Estimates, from a fitted model

# ML-estimated linear thermal expansion coefficient [ppm/°C]; ML-estimated heat of formation [eV/atom]; ML-estimated thermal conductivity κ [W m⁻¹ K⁻¹]; ML-estimated θ_D [K]
K0.99Fe0.3Ni0.7O2 (R-3m, No. 166) 16.4 -1.5 2.8 360
Ti2Al2CoO8 (C2/c, No. 15) 8.2 -3.0 2.8 690
Fe0.22Rh1.78 9.1 -0.03 67 450
P3Au2Cl21 32.1 -0.66 1.2 140
Si2Sb2O7 10.1 -2.4 3.2 370
Li2CaS2O8 18.8 -2.3 1.7 450
FeBa2H6 15.0 -0.53 2.3 300
Ba2LaNd2SbO9 10.6 -3.2 1.3 380